Predictions of a model fitted to DFT for real and hypothetical materials (not first-principles results).

Crystal, Space group, Case, Method, Remark, Result
glassy As₀.₅₂Se₀.₂₈Ge₀.₂, -, -, ML-r²SCAN with HSE06's shift, a learned potential made the glass; this method failed a lab check, predicted Tauc gap 0.99 eV
Cs₉B₁₂H₃N₂₈O₁₂, "P1̄, no. 2", -, ML-r²SCAN+rVV10, -, mean electron effective mass 6.7 electron masses
IrCuCdH6, C2, -, ML-DFT-r2SCAN, -, formation energy -0.01 eV per atom
monolayer MoS₂ on a Ti(0001) electrode, -, -, ML-r²SCAN+rVV10, -, unrelaxed work of separation 2.98 J/m²
Cs₇Li₃Al₃SnF₂₃, "Pmn2₁, no. 31", at 300 K, ML-DFT-r2SCAN, -, isotopically pure lattice thermal conductivity 0.58 W/(m K)
Au(111) deposited on CoSi(110) (FeSi type), -, -, ML-r²SCAN+rVV10, this method failed a lab check, work of separation 2.36 J/m²
amorphous Ti46Si46Al8 oxide, -, -, ML-r²SCAN+rVV10, a learned potential made the glass, density 2.89 g/cm³
"Zn₀.₁₂₅Mg₀.₈₇₅S₀.₆₈₇₅Se₀.₃₁₂₅/Hg₀.₁₂₅Mg₀.₈₇₅S heterojunction, (001) orientation, at the in-plane lattice constant of GaAs", -, -, ML-HSE06 + SOC, this method failed a lab check, hole barrier from the first layer into the second 0.17 eV
TiTl₂₄V₃Te₈, "Pmma, no. 51", -, ML-r²SCAN+rVV10, -, predicted band gap 0.00 eV
"GaSb/AlP heterojunction, (001) orientation, at the in-plane lattice constant of InP", -, -, ML-HSE06 + SOC, this method failed a lab check, hole barrier from the first layer into the second 1.49 eV
glassy Ge₀.₆₁Mg₀.₂Ti₀.₁₉O₁.₈, -, -, ML-DFT-r2SCAN, a learned potential made the glass, predicted gap with tail states 3.35 eV
Sc3Co3Ga, Cmcm, -, ML-DFT-r2SCAN, -, predicted band gap 0.00 eV
LuIrCu, "Imma, no. 74", -, ML-DFT-r2SCAN, -, predicted band gap 0.00 eV
As₂Te₂Se, "P2₁/c, no. 14", temperature: 300, ML-r²SCAN+rVV10, -, mean lattice thermal conductivity with one isotope of each element at 300 K by the Boltzmann equation in r2SCAN 1.47 W/(m K)
Hf₂TiTaAl₃, "P6mm, no. 183", -, ML-DFT-r2SCAN, -, plasma frequency 2.42 eV
amorphous Zr70Y22Si8 oxynitride with 33% N, -, -, ML-DFT-r2SCAN, a learned potential made the glass, static dielectric constant 24.2
Sc₂MgPd₃Al₄, "P4̄m2, no. 115", -, ML-DFT-r2SCAN, -, formation energy -0.65 eV per atom
KAuNpTe₃, "Cmcm, no. 63", -, ML-r²SCAN+rVV10, -, predicted band gap 0.51 eV
glassy In₀.₇₄Si₀.₁₆Sn₀.₁O₁.₆₃, -, -, ML-r²SCAN+rVV10, a learned potential made the glass, Young's modulus 102 GPa
BaZn₃(AlO₃)₂F₂, "P3̄, no. 147", "neutral point defect V(F), F-rich", ML-DFT-r2SCAN, -, formation energy 5.93 eV
CaLu₃Y₄N₈, "I4/mmm, no. 139", "neutral point defect V(N), N-rich", ML-DFT-r2SCAN, -, formation energy -0.10 eV
BaZrN₂, "R3̄m, no. 166", -, ML-DFT-r2SCAN, -, hole mass 0.57 m_e
BaSe(100) (Fm3̄m)/CaO(100) (Fm3̄m) interface, -, -, ML-r²SCAN+rVV10, this method failed a lab check, work of separation 0.44 J/m²
Al host with Br solute at T = 500 K, -, -, ML-DFT-r2SCAN, -, free energy of segregation to grain boundaries -1.64 eV